# Output of a DFT surrogate for possibly hypothetical materials (not calculations)

compound; theory; remark; result
P-3m1 ZrS2(0001) on Fddd Sc2S3(001), fit 2; ML-r²SCAN+rVV10 with HSE06 band edges; -; valence band offset ΔEv (positive if lower in Sc2S3) -1.02 eV
CdSe(10-10) (P6_3mc)/InGaO3(0001) (P6_3/mmc) heterointerface; ML-r²SCAN+rVV10 with HSE06 band edges; -; valence band offset ΔEv (positive if lower in InGaO3) 2.11 eV
I41/a HfGeO4(001) on R-3m Sb2Te3(0001); ML-r²SCAN+rVV10 with HSE06 band edges; -; valence band offset ΔEv (positive if lower in Sb2Te3) -4.01 eV
P21/c ZrO2(110) on P4/nbm BaGa2Te4(100); ML-r²SCAN+rVV10 with HSE06 band edges; -; valence band offset ΔEv (positive if lower in BaGa2Te4) -1.97 eV
Se(10-10) (P3_121)/MoS2(0001) (P6_3/mmc) heterointerface; ML-r²SCAN+rVV10 with HSE06 band edges; -; valence band offset ΔEv (positive if lower in MoS2) 0.27 eV
Bi2MgO6(101) (P4_2/mnm)/SrSb2O6(10-12) (P-31m) heterointerface; ML-r²SCAN+rVV10 with HSE06 band edges; -; valence band offset ΔEv (positive if lower in SrSb2O6) 0.61 eV
C(111) (Fd-3m)/Au2O3(010) (Fdd2) heterointerface; ML-r²SCAN+rVV10 with HSE06 band edges; -; valence band offset ΔEv (positive if lower in Au2O3) -0.07 eV
P-4m2 CdZnTe2(100) [zincblende (110)] on Pnma LaGaO3(100), fit 2; ML-r²SCAN+rVV10 with HSE06 band edges; -; valence band offset ΔEv (positive if lower in LaGaO3) 2.93 eV
GaS(0001) (P6_3/mmc)/Mg2Sn(111) (Fm-3m) heterointerface; ML-r²SCAN+rVV10 with HSE06 band edges; -; valence band offset ΔEv (positive if lower in Mg2Sn) -2.37 eV
ZnS(100) (F-43m)/InP(111)A (F-43m) heterointerface, coincidence cell 3; ML-r²SCAN+rVV10 with HSE06 band edges; -; valence band offset ΔEv (positive if lower in InP) -0.78 eV
KAs(001) (P2_12_12_1)/SrSe(100) (Fm-3m) heterointerface; ML-r²SCAN+rVV10 with HSE06 band edges; -; valence band offset ΔEv (positive if lower in SrSe) 1.98 eV
I4/mmm Ba2SnO4(001) on P63/mmc WSe2(0001), fit 2; ML-r²SCAN+rVV10 with HSE06 band edges; -; valence band offset ΔEv (positive if lower in WSe2) -0.27 eV
Sr2TiO4(001) (I4/mmm)/AlGaN2(010) (Pmc2_1) [wurtzite (10-10)] heterointerface, coincidence cell 2; ML-r²SCAN+rVV10 with HSE06 band edges; -; valence band offset ΔEv (positive if lower in AlGaN2) -1.17 eV
P42/nmc ZrO2(101) on R-3c Ga2O3(0001); ML-r²SCAN+rVV10 with HSE06 band edges; -; valence band offset ΔEv (positive if lower in Ga2O3) -0.50 eV
RbPrSe2(10-14) (R-3m)/InGaAs2(100) (P-4m2) [zincblende (110)] heterointerface; ML-r²SCAN+rVV10 with HSE06 band edges; 4f levels left out; valence band offset ΔEv (positive if lower in InGaAs2) -1.02 eV
P-62m SrP(10-10) on F-43m GaAs(110); ML-r²SCAN+rVV10 with HSE06 band edges; -; valence band offset ΔEv (positive if lower in GaAs) -0.01 eV
InAs(110) (F-43m)/Cs2ZrCl6(110) (Fm-3m) heterointerface; ML-r²SCAN+rVV10 with HSE06 band edges; -; valence band offset ΔEv (positive if lower in Cs2ZrCl6) 3.42 eV
P-1 HfZrO4(101) [baddeleyite (-101)] on I41/a SrMoO4(001); ML-r²SCAN+rVV10 with HSE06 band edges; -; valence band offset ΔEv (positive if lower in SrMoO4) 1.10 eV
Ia-3 Dy2O3(110) on Ia-3d Gd3Ga5O12(110); ML-r²SCAN+rVV10 with HSE06 band edges; 4f levels left out; valence band offset ΔEv (positive if lower in Gd3Ga5O12) 0.27 eV
AcOCl(001) (P4/nmm)/Al2O3(100) (C2/m) heterointerface; ML-r²SCAN+rVV10 with HSE06 band edges; -; valence band offset ΔEv (positive if lower in Al2O3) -0.20 eV
GeTe(110) (Fm-3m)/BaSnO3(100) (Pm-3m) heterointerface; ML-r²SCAN+rVV10 with HSE06 band edges; -; valence band offset ΔEv (positive if lower in BaSnO3) 3.00 eV
RuAl2(111) (Fddd)/SrTa4O11(11-20) (P6_322) heterointerface; ML-r²SCAN+rVV10 with HSE06 band edges; -; valence band offset ΔEv (positive if lower in SrTa4O11) 4.34 eV
Pnnm FeP2(010) on P213 FeSi(110); ML-r²SCAN+rVV10 with HSE06 band edges; -; valence band offset ΔEv (positive if lower in FeSi) -0.71 eV
MgF2(100) (P4_2/mnm)/RbNdS2(10-11) (R-3m) heterointerface; ML-r²SCAN+rVV10 with HSE06 band edges; 4f levels left out; valence band offset ΔEv (positive if lower in RbNdS2) -5.19 eV
BaO2H2(001) (P2_1/c)/Sb2Te3(0001) (R-3m) heterointerface; ML-r²SCAN+rVV10 with HSE06 band edges; -; valence band offset ΔEv (positive if lower in Sb2Te3) -1.39 eV
GaP(111)B (F-43m)/YCuO2(11-20) (P6_3/mmc) heterointerface; ML-r²SCAN+rVV10 with HSE06 band edges; -; valence band offset ΔEv (positive if lower in YCuO2) 1.28 eV
R3m BaTiO3(11-20) on P63/mmc MoS2(0001); ML-r²SCAN+rVV10 with HSE06 band edges; -; valence band offset ΔEv (positive if lower in MoS2) -1.51 eV
P63/mmc LiO(11-20) on Fm-3m ScN(100); ML-r²SCAN+rVV10 with HSE06 band edges; -; valence band offset ΔEv (positive if lower in ScN) -2.17 eV
SnSe2(0001) (P-3m1)/Se(10-10) (P3_121) heterointerface; ML-r²SCAN+rVV10 with HSE06 band edges; -; valence band offset ΔEv (positive if lower in Se) -0.84 eV
C2/m ZnV2O6(10-1) on P63/mmc MoSe2(0001), fit 2; ML-r²SCAN+rVV10 with HSE06 band edges; -; valence band offset ΔEv (positive if lower in MoSe2) -2.91 eV
I4/mmm Ba2ZnN2(001) on P-4m2 Si3Ge(110) [diamond structure (100)]; ML-r²SCAN+rVV10 with HSE06 band edges; -; valence band offset ΔEv (positive if lower in Si3Ge) -0.26 eV
ZnSnP2(110) (I-42d)/SrNb2O6(010) (P2_1/c) heterointerface; ML-r²SCAN+rVV10 with HSE06 band edges; -; valence band offset ΔEv (positive if lower in SrNb2O6) 3.23 eV